Surrogate-model predictions

monoclinic HfO2 (P21/c), vacancy of Hf next to interstitial O by surrogate HSE06 → binding energy (positive if bound) for (V_Hf-O_i) (q = -6) formed from V_Hf (q = -4) + O_i (q = -2) -0.61 eV